All values below are estimates from a machine-learned model of what the named method would give, not calculations or measurements. Some random noise has been added.

The ML-predicted r2SCAN functional places the bulk-to-interface segregation energy for the Cu_i defect at the interface of Cr on SiGe(001) (remark: an idealized interface) at -1.84 eV.
With ML-predicted HSE06, the binding energy (separated minus paired, all defects neutral) for a pair of adjacent defects in CeO2 (Fm-3m) comprising a single Se atom replacing O and one Cu atom in place of a host Ce atom is 2.4 eV.
[ML-predicted HSE06] The binding energy for SiGe (F-43m) containing a single Cd atom replacing Si and one Se atom in place of a host Ge atom as nearest neighbours (remark: all defects neutral) is 2.4 eV.
The predicted defect-pair binding energy for germanium containing the Si_Ge substitutional defect and C on the Ge sublattice as nearest neighbours (remark: all defects neutral), using ML-predicted HSE06, is about 0.2 eV.
When a single Al adatom next to Re substituting for Te in monolayer MoTe2 is treated with ML-predicted HSE06, the neutral-pair binding energy (positive when the pair is more stable than its separate neutral parts) is 2.02 eV.
We consider an interstitial Au atom immediately neighbouring Ti substituting for Si in 3C-SiC, for which the ML-predicted HSE06 neutral-pair binding energy (positive when the pair is more stable than its separate neutral parts) is about 0.7 eV.
The predicted interfacial segregation energy for Pd at an interstitial site at the interface between amorphous Nb0.9Ti0.1O2.45 and SiGe(001) (remark: an idealized interface; a learned potential made the glass), using ML-predicted r2SCAN, is about -0.7 eV.
